Machine-learning estimates, not calculations

Compound	Symmetry	System	Theory	Remark	Result
zinc-blende GaP	F-43m	substitutional Br on the P sublattice next to a Ta atom occupying a Ga site	estimated HSE06	-	binding energy associated with Br_P(+2) + Ta_Ga(+1) → Br_P–Ta_Ga(+3) -0.5 eV
alpha-quartz SiO2	P3221	V_O defect with a single Cd atom replacing Si as its nearest neighbour	ML-estimated HSE06	shallow levels aren't counted	transition level for -1/-2 relative to the VBM 5.13 eV
h-BN	P63/mmc	nearest-neighbor pair of P replacing a B atom and Hf in place of one B atom	estimated HSE06	-	E_B (neutral) 1.33 eV
β-Si3N4	-	extra, interstitial K atom beside S on the N site	estimated HSE06	-	energy gain upon S_N(-1) + K_i(-1) → S_N–K_i(-2) 1.31 eV
ZrO2	-	Ag atom at an interstitial site [0], monoclinic	ML-predicted HSE06	-	energy barrier for diffusion (excluding formation) 1.97 eV
ZnO	-	Si interstitial in the 0 charge state, wurtzite	surrogate r2SCAN	-	rate-limiting migration barrier 0.94 eV
bulk 2H-MoS2	-	H at an interstitial site and Y at a site normally held by Mo side by side	ML-predicted HSE06	-	complex binding energy with E_F at mid-gap 1.26 eV
HfZrO4	Pc	P_Hf-V_Zr complex, an ordered alloy	ML-HSE06	-	association energy for P_Hf(-3) + v_Zr(-4) → P_Hf–v_Zr(-7) -0.91 eV
polar orthorhombic HfO2	-	Ti_Hf-Li_i complex	surrogate HSE06	-	energy released by the reaction Ti_Hf(-2) + Li_i(-1) → Ti_Hf–Li_i(-3) 0.11 eV
monoclinic Ga2O3	-	substitutional Ta on the Ga site immediately neighbouring a single Cr interstitial	ML-predicted HSE06	-	binding energy (positive if they attract) (Ta_Ga(+2) + Cr_i(+1) → Ta_Ga–Cr_i(+3)) -0.78 eV
litharge-type SnO	-	Mg atom at an interstitial site in charge state +2	ML-predicted HSE06	-	activation energy for migration 0.64 eV
C-type Y2O3	-	Ge at an Y site paired with an extra, interstitial N atom	ML-estimated HSE06	-	binding energy (positive if they attract) (Ge_Y(-1) + N_i(-3) → Ge_Y–N_i(-4)) 0.12 eV